Estimated by a model fitted to DFT

crystal	theory	ideal work of separation (W_sep) [J/m2]
cubic PrPt2(100)/cubic Ni3Si(100) interface	ML-estimated r²SCAN+rVV10	3.7